SrCeCuTe4 [P21/m] by ML-HSE → predicted band gap 0.00 eV
BeZnSi2As4 [#82], phosphorus replacing silicon (PSi), in the growth that favours it most by ML-r2SCAN with HSE06 band edges (remark: further charges may be stable) → formation energy for EF in the middle of the band gap 1.07 eV
bilayer of ZnAl2S4 by ML-r2SCAN+rVV10 (remark: this method failed a lab check) → separation energy per unit area 0.449 J/m^2
indium phosphide (100) with a Hf3Ge2 overlayer by ML-r²SCAN → interfacial energy γ 0.07 J/m^2
Sb5Cu2Si [Pbam], (100) surface by ML-r²SCAN → vacuum work function 4.56 eV
vanadium monoxide (VO) [#187], (10-11) surface by ML-GGA-PBEsol → surface energy per unit area 1.57 J/m^2
Cu(BrO3)2 (001) surface [#4] by ML-r2SCAN+U → ionization potential (IP) 7.51 eV
HfLa4C4 [#83], neutral carbon vacancy (VC), C-rich by ML-r²SCAN → energy of formation 0.55 eV
Ca4Pd5P5 (010) surface [#63] by ML-r²SCAN → vacuum work function 3.76 eV
I-42d cadmium tin phosphide (100)/I-42d magnesium germanium phosphide (001) heterointerface by ML-r2SCAN+rVV10 with HSE06 band edges → valence-band edge of CdSnP2 above that of MgGeP2 0.31 eV
Na(110) on SnO2(100) (rutile structure) by ML-r2SCAN+rVV10 (remark: this method failed a lab check) → interface separation energy 1.69 J/m^2
amorphous Si49Ta29La22 oxynitride with 5% N by ML-r²SCAN (remark: a learned potential made the glass) → form. energy -3.01 eV atom⁻¹